Rough figures, taken from calculations and perturbed at random

Formula	Space group	System	Method	Remark	Result
monoclinic HfO2	-	vacancy on the Hf site next to a H atom at an interstitial site	approximate HSE06	v_Hf(-4) may not be converged	binding energy for v_Hf(-4) + H_i(+1) → v_Hf–H_i(-3) 2.56 eV
bulk 2H-WS2	-	W vacancy in the first coordination shell of Re occupying one W site	approximate HSE06	-	-1/-2 level relative to the VBM 0.55 eV
c-In2O3	-	Hf replacing an In atom paired with W substituting for In	approximate HSE06	Hf_In–W_In(+4) may not be converged	complex binding energy with E_F at mid-gap -0.91 eV
wurtzite GaN	P63mc	Fe on the Ga sublattice immediately neighbouring substitutional In on the Ga site	approximate HSE06	-	binding energy in the neutral charge state -0.61 eV
bixbyite Y2O3	-	Al_Y-Si_Y pair	approximate HSE06	-	binding energy of the neutral pair 0.5 eV
4H-SiC	P6₃mc	vanadium-for-Si substitution next to a B-for-Si substitution	approximate HSE06	-	transition level ε(-/0) measured down from the CBM 1.22 eV
wurtzite AlN	P63mc	Ca at a site normally held by Al as a nearest neighbour of the H interstitial	approximate HSE06	-	transition level above valence band (+1/0) 0.56 eV
baddeleyite (ZrO2)	-	F_O-N_O complex	approximate HSE06	-	location of ε(0/-1) above the valence band edge 5.05 eV
zinc-blende GaAs	-	vacancy on the Ga sublattice adjacent to the As_Ga substitutional defect	approximate HSE06	As_Ga–v_Ga(+1) can rearrange into a lower defect; As_Ga–v_Ga can rearrange into a lower defect	thermodynamic +1/0 level above the valence band 0.06 eV
β-Ga2O3	-	complex of substitutional Be on the Ga sublattice and Li on the Ga site	approximate HSE06	-	0/-1 charge-state transition energy above the VBM 1.19 eV
InGaZnO4	P2/m	gallium atom occupying a zinc site paired with a hydrogen atom at an interstitial site, an ordered alloy	approximate HSE06	-	pair binding energy (Ga_Zn(+1) + H_i(+1) → Ga_Zn–H_i(+2)) -0.27 eV
alpha-quartz SiO2	P3221	N replacing an O atom paired with a Na atom at an interstitial site	approximate HSE06	-	ε(+1/0) above the valence band maximum 2.65 eV
Al2O3	-	Sb interstitial [-1], θ-phase	approximate r2SCAN	-	energy barrier for diffusion (excluding formation) (along [0 1 0]) 0.47 eV
hexagonal La2O3	-	F_O-Ge_La complex	approximate HSE06	-	binding energy (positive if they attract) (F_O(+1) + Ge_La(+1) → F_O–Ge_La(+2)) 0.09 eV
silicon	-	Au substituting for Si next to N at a Si site	approximate HSE06	-	position of the +1/0 level above the VBM 0.33 eV
GeO2	P42/mnm	Mn migration by the interstitial mechanism, rutile, charge +1, unpaired electrons: 4	approximate r2SCAN	At the lowest form or the saddle a carrier is only weakly bound, and spreads over much of the supercell	rate-limiting migration barrier (along [0 0 1]) 1.07 eV
zircon-type HfSiO4	-	B_Si-B_Si complex	approximate HSE06	-	equilibrium binding energy at the conduction band's bottom -0.04 eV
ordered zinc-blende Si0.5Ge0.5	-	vanadium hopping between interstitial positions, q=+2, unpaired electrons: 3	approximate r2SCAN meta-GGA	-	migration barrier for 3D diffusion 1.7 eV
Sc2O3	-	interstitial Pd atom in charge state +2, bixbyite, unpaired electrons: 2	approximate r2SCAN	If the spin changes on the way, to 0 unpaired electrons, the barrier in r2SCAN could be as low as 1.37 eV; If the spin changes on the way, to 0 unpaired electrons, the barrier in HSE06 could be as low as 1.28 eV	energy barrier for diffusion (excluding formation) (in all three dimensions) 1.95 eV
GaSb-I	-	vacancy on the Ga site paired with a vacancy on the Sb site	approximate HSE06	v_Sb can rearrange into a lower defect	Fermi-level-dependent binding energy at mid-gap 1.66 eV
h-BN	-	interstitial H next to interstitial H	approximate HSE06	-	binding energy (positive if they attract) (Fermi level at mid-gap) 2.46 eV
cubic InP	F-43m	nearest-neighbour pair of Si on the In sublattice and P at a site normally held by In	approximate HSE06	-	E(+2/+1) − E_VBM 0.99 eV
wurtzite ZnO	-	Mg on the Zn sublattice and the Na-on-Zn substitution on neighbouring sites	approximate HSE06	a level of Mg_Zn–Na_Zn(0) may be missing; a level of Na_Zn may be missing	charge-neutral pair binding energy -0.38 eV
zinc-blende CdTe	-	Na_Cd-V_Te pair	approximate HSE06	-	+1/-1 thermodynamic level (from VBM) 1.6 eV
HfZrO4	Pc	nearest-neighbor pair of Mg in place of one Hf atom and La replacing a Hf atom, an ordered alloy	approximate HSE06	the host may rearrange around La_Hf–Mg_Hf(+1); the host may rearrange around Mg_Hf(+1); a lower state of Mg_Hf(+1) may be missing	pair binding energy at total charge +1 0.8 eV
diamond	-	complex of arsenic in place of one carbon atom and a carbon vacancy	approximate HSE06	-	binding energy in the neutral charge state 9.8 eV